Q: What does ML-r2SCAN+rVV10 with HSE06 band edges give for I-4 Ni3P(110) on Pnma Li3PO4(100) (remark: this method failed a lab check)?
A: The electron barrier is 3.92 eV.

Q: What does ML-HSE06 hybrid DFT give for CaCuP2O7 (P21/c)?
A: The predicted band gap is 4.36 eV.

Task: estimate the ML-r2SCAN meta-GGA result for NbFeTe2Pd11S2 (P4/mmm, tetragonal).
Answer: shear modulus 32.4 GPa

Task: estimate the ML-r2SCAN+rVV10 result for cubic NaCl(100) on a TiSi2(010) [Fddd] substrate (remark: this method failed a lab check).
Answer: work of separation 0.40 J/m²

Q: What does ML-HSE06 with spin–orbit coupling give for the junction between Hg0.625Zn0.375S0.8125Te0.1875 and ZnxCd1−xS (x = 0.0625), (110) orientation, at the in-plane lattice constant of Ge (remark: this method failed a lab check)?
A: The hole barrier from the first layer into the second is 0.84 eV.

Q: What does ML-r2SCAN+rVV10 give for monolayer MoSi2N4 on HfN(100)?
A: The unrelaxed work of separation is 0.83 J/m².

Task: estimate the ML-r2SCAN with HSE06 band edges result for a MgIr2 contact on AlAs(001) (remark: this method failed a lab check).
Answer: electron barrier 0.78 eV

Q: What does ML-r2SCAN with HSE06 band edges give for an YCu2 contact on N-terminated diamond(100) (remark: this method failed a lab check)?
A: The electron barrier is 3.51 eV.

Task: estimate the ML-r2SCAN meta-GGA result for Zn2Pd4Si7 (P-62m, hexagonal).
Answer: plasma frequency 4.56 eV

Q: What does ML-HSE06 hybrid DFT give for EuZr(SbO3)2 (R-3)?
A: The predicted band gap is 1.41 eV.

Task: estimate the ML-r2SCAN meta-GGA result for the (150) surface of Al2CuN (Cmcm).
Answer: adsorption energy of Cl by r2SCAN -2.06 eV

Task: estimate the ML-r2SCAN+rVV10 result for Ta2U3Te3H14Se13O17 (P1, triclinic).
Answer: predicted band gap 0.62 eV

Task: estimate the ML-r2SCAN meta-GGA result for CuTb2KS4 (Cmcm, orthorhombic).
Answer: mean lattice thermal conductivity with one isotope of each element at 300 K by the Boltzmann equation in r2SCAN 2.91 W/(m K)

Task: estimate the ML-r2SCAN+U result for Sr4Mn3N10B (Amm2, orthorhombic) (remark: without LO-TO splitting).
Answer: highest zone-center phonon frequency 1709 cm-1

Q: What does ML-r2SCAN and r2SCAN+rVV10 give for PaSrBaCs3S6 (P-1, triclinic)?
A: The static dielectric constant is 10.8.

Q: What does ML-r2SCAN+rVV10 give for SbNbTe4 (P1, triclinic)?
A: The formation energy is -0.31 eV/atom.

Q: What does ML-r2SCAN meta-GGA give for the (100) surface of BaAuGa2Ge (I4mm)?
A: The work function is 3.53 eV.

Task: estimate the ML-r2SCAN+rVV10 with HSE06 band edges result for Cu(111) bonded to CdF2(110) (fluorite type).
Answer: electron barrier 0.92 eV

Q: What does ML-r2SCAN meta-GGA give for FeMnCs2Br2Cl6 (Fm-3m, cubic)?
A: The formation energy is -1.60 eV/atom.

Task: estimate the ML-DFT-LDA result for HgAg5Cr10Al2Ti (P2/m, monoclinic).
Answer: predicted band gap 0.00 eV

Q: What does ML-HSE06 hybrid DFT give for WMoLa12O24 (P2_1/c, monoclinic)?
A: The electronic permittivity is 4.22.

Task: estimate the ML model of a dielectric-dependent hybrid with spin–orbit coupling result for the junction between β-InGaO3 and β-(AlxGa1−x)2O3 (x = 0.625), (−201) orientation, at the in-plane lattice constant of β-Al0.5Ga1.5O3 (remark: this method failed a lab check).
Answer: hole barrier from the first layer into the second 0.85 eV

Q: What does ML-r2SCAN with HSE06 band edges give for a Be_B center in La6B2Se3N4O3 (Pnma, orthorhombic) (in the growth that favours it most) (remark: further charges may be stable)?
A: The formation energy with Fermi level in mid gap is 0.54 eV.

Q: What does ML-r2SCAN with hybrid band edges give for a film of Lu2Zn2O5 on 4H-SiC (remark: a learned potential made the glass; this method failed a lab check)?
A: The electron barrier is -0.90 eV.